Provenance: each value below was estimated by a machine-learned model emulating the named method, and none was calculated or measured. Some random noise has been added.

Result for Ba on the W sublattice directly beside one Ba atom in place of a host W atom in monolayer WS2, surrogate HSE06 level, binding energy (neutral pair relative to its separate neutral parts, positive if bound): 1.0 eV.
Our surrogate HSE06 estimate of the complex binding energy (sum of the two neutral formation energies minus that of the neutral pair) for the W_i defect adjacent to interstitial Sc in bixbyite Sc2O3 is -0.4 eV.
With exchange and correlation described by surrogate HSE06, the pair binding strength (energy by which the neutral pair lies below its separate neutral constituents) for the W_i defect next to the Br_O substitutional defect in monoclinic HfO2 is -1.2 eV.
For Ca on a host lattice site and an extra Ru atom between lattice sites in adjacent positions in the C lattice, surrogate HSE06 gives the binding energy (separated minus paired, all defects neutral) as 8.08 eV.
Next is the 1NN complex of an extra Cr atom between lattice sites with the Sb-on-O substitution in θ-Al2O3, where surrogate HSE06 puts the association energy (energy released on pairing, with all species neutral) at about 4.0 eV.
